These calculated values have been blurred a little, so none is exact

Q: What does approximate r²SCAN give for Ru migration by the vacancy mechanism in TiSi2 in Fddd (C54, on Ti's site, paired with a vacancy of Ti)?
A: The barrier to migration in the [0 1 1] direction is 3.68 eV.

Task: estimate the approximate HSE result for Hf interstitial migration in zircon-type ZrSiO4 in I41/amd (net charge +4).
Answer: barrier to migration in the [0 0 1] direction 1.17 eV

Task: estimate the approximate r²SCAN result for migration of the O_C–V_C pair in rock salt TiC in Fm-3m.
Answer: barrier to long-range migration in three dimensions 3.06 eV

Task: estimate the approximate r²SCAN result for Al interstitial migration in rutile SnO2 in P42/mnm (triply positive).
Answer: barrier to migration in the [0 0 1] direction 0.05 eV

Task: estimate the approximate HSE result for migration of the Se_P–V_P pair in zinc blende GaP in F-43m (doubly positive) (remark: The guest and the vacancy have formal charges of one sign, so they may repel, and be kept together only by the definition; The lowest form's or the saddle's largest moves, in the smaller cell and then in HSE06, add up to over 0.8 Å, so HSE06's value is less sure).
Answer: barrier to long-range migration in three dimensions 2.64 eV

Task: estimate the approximate r²SCAN result for C migration by the interstitial mechanism in AlAs in F-43m (zinc-blende, charge -2).
Answer: barrier to long-range migration in three dimensions 0.89 eV

Task: estimate the approximate HSE result for Sn interstitial migration in zircon-type HfSiO4 in I41/amd (net charge 0) (remark: The lowest form's or the saddle's largest moves, in the smaller cell and then in HSE06, add up to over 0.8 Å, so HSE06's value is less sure).
Answer: barrier to migration in the [0 0 1] direction 0.55 eV

Task: estimate the approximate r²SCAN result for He migration by the interstitial mechanism in BN in P63/mmc (hexagonal, charge 0).
Answer: migration energy barrier E_m parallel to the (0 0 1) plane 0.55 eV

Task: estimate the approximate r²SCAN result for Ta interstitial migration in wurtzite GaN in P63mc (doubly positive, unpaired electrons: 1).
Answer: migration energy barrier E_m parallel to the (0 0 1) plane 0.73 eV

Task: estimate the approximate r²SCAN result for migration of the Si_Zn–V_Zn pair in wurtzite ZnO in P63mc (net charge 0).
Answer: migration energy barrier E_m parallel to the (0 0 1) plane 2.48 eV

Q: What does approximate r²SCAN give for migration of the N_Si–V_Si pair in 4H-SiC in P63mc (singly positive) (remark: In r2SCAN a form with the empty site further from the guest, or the host further rearranged, lies up to 0.9 eV below the lowest compact form; In r2SCAN the search met a form with two or more host atoms on other elements' sites, 7.3 eV under the path's top; The program warned of excitonic_instability at the lowest form or on the highest hop, so an electronic state may not be the lowest; At the highest saddle the closed shell isn't the lowest electronic state)?
A: The migration energy barrier E_m parallel to the (0 0 1) plane is 6.45 eV.

Task: estimate the approximate r²SCAN result for P migration by the interstitial mechanism in GaSb in F-43m (zinc-blende, charge +1).
Answer: barrier to long-range migration in three dimensions 0.04 eV

Q: What does approximate r²SCAN give for As interstitial migration in diamond-cubic C in Fd-3m (singly negative) (remark: The program warned of excitonic_instability at the lowest form or on the highest hop, so an electronic state may not be the lowest; At the highest saddle the closed shell isn't the lowest electronic state; If the spin changes on the way, to 2 unpaired electrons, the barrier in r2SCAN could be as low as 7.31 eV; If the spin changes on the way, to 2 unpaired electrons, the barrier in HSE06 could be as low as 7.57 eV)?
A: The barrier to long-range migration in three dimensions is 7.84 eV.

Q: What does approximate r²SCAN give for Si interstitial migration in zinc blende CdTe in F-43m (net charge 0)?
A: The barrier to long-range migration in three dimensions is 0.88 eV.

Q: What does approximate r²SCAN give for Na migration by the interstitial mechanism in CaF2 in Fm-3m (fluorite-type, charge +1)?
A: The barrier to long-range migration in three dimensions is 2.61 eV.

Task: estimate the approximate HSE result for Cl interstitial migration in zinc blende GaAs in F-43m (singly negative).
Answer: barrier to long-range migration in three dimensions 0.96 eV

Q: What does approximate HSE give for Ca interstitial migration in zinc blende BAs in F-43m (doubly positive)?
A: The barrier to long-range migration in three dimensions is 2.61 eV.

Task: estimate the approximate r²SCAN result for F migration by the vacancy mechanism in Al2O3 in C2/m (θ-phase, on O's site, paired with a vacancy of O, charge +3) (remark: The guest and the vacancy have formal charges of one sign, so they may repel, and be kept together only by the definition).
Answer: barrier to migration in the [0 1 0] direction 1.8 eV

Task: estimate the approximate HSE result for Ni interstitial migration in zinc blende ZnSe in F-43m (net charge 0).
Answer: barrier to long-range migration in three dimensions 0.78 eV

Task: estimate the approximate r²SCAN result for C interstitial migration in β-Ga2O3 in C2/m (net charge 0).
Answer: barrier to migration in the [0 1 0] direction 1.78 eV

Task: estimate the approximate HSE result for Ge migration by the interstitial mechanism in Y2O3 in Ia-3 (bixbyite, charge 0).
Answer: barrier to long-range migration in three dimensions 1.1 eV

Q: What does approximate r²SCAN give for Au migration by the interstitial mechanism in WS2 in P63/mmc (bulk 2H, charge +1) (remark: r2SCAN's barrier changed by -0.10 eV from the smaller supercell to the larger, so it may not be converged in the cell's size)?
A: The migration energy barrier E_m parallel to the (0 0 1) plane is 0.22 eV.

Q: What does approximate r²SCAN give for P interstitial migration in rhombohedral LiTaO3 in R3c (triply positive)?
A: The migration energy barrier E_m parallel to the (0 0 1) plane is 3.02 eV.